ML estimates for known or invented materials

1. Cs3GdSc2O6 (cesium gadolinium scandium oxide) (C2/m, no. 12): ML-r²SCAN compression modulus 92 GPa
2. LiCrP2S7 (C2, no. 5): ML-r²SCAN+rVV10 compression modulus 26.6 GPa
3. CaMg2Ni3IrO10 (P2_1, no. 4): ML-r²SCAN+U compression modulus 160 GPa
4. NdSn3Hg6Se13O (P-1, no. 2): ML-r²SCAN+rVV10 compression modulus 28.7 GPa
5. PrCrOSeS (C2/m, no. 12): ML-r²SCAN compression modulus 101 GPa
6. YHgBiS4 (yttrium mercury bismuth sulfide) (Imma, no. 74): ML-r²SCAN compression modulus 61 GPa
7. LaCa7Hf8F48 (P-1): ML-r²SCAN compression modulus 45.1 GPa
8. NaRuZnAs2 (sodium ruthenium zinc arsenide) (P-3m1, no. 164): ML-r²SCAN compression modulus 57 GPa
9. BaCu2N2O8 (I-42d): ML-r²SCAN compression modulus 48.6 GPa
10. Tl2CrO6 (thallium chromium oxide) (P2_1/c, no. 14): ML-r²SCAN compression modulus 64 GPa
11. Sc2NiZnC (scandium nickel zinc carbide) (P-4, no. 81): ML-r²SCAN compression modulus 116 GPa
12. MgTa6Bi2IrAu10 (Imm2, no. 44): ML-r²SCAN compression modulus 150 GPa
13. Ba3WC3 (barium tungsten carbide) (P6_3, no. 173): ML-r²SCAN compression modulus 34.2 GPa
14. intermetallic Ta3Re5 (P4/mmm, no. 123): ML-PBEsol compression modulus 314 GPa
15. LaGe4S2O12 (C2): ML-r²SCAN+U compression modulus 41.4 GPa
16. TlAlO2(OH)2 (Cm): ML-r²SCAN+rVV10 compression modulus 101 GPa
17. intermetallic Y2Mg3Cu9 (C222, no. 21): ML-r²SCAN compression modulus 92 GPa
18. intermetallic Mg8Mn2Ga (Imm2, no. 44): ML-r²SCAN compression modulus 46.0 GPa
19. Sr2Ni3O8 (C2/m): ML-r²SCAN compression modulus 139 GPa
20. ScIn(AsO4)2 (I-4m2): ML-r²SCAN compression modulus 160 GPa
21. MgIrTeO6 (P-31c, no. 163): ML-r²SCAN compression modulus 140 GPa
22. HfRuPo (R3m, no. 160): ML-r²SCAN compression modulus 126 GPa
23. intermetallic Mg2Zr3Zn6Co3 (Cmcm, no. 63): ML-r²SCAN compression modulus 101 GPa
24. AgNaO(OH)2 (P2_1, no. 4): ML-r²SCAN+D4 compression modulus 45.5 GPa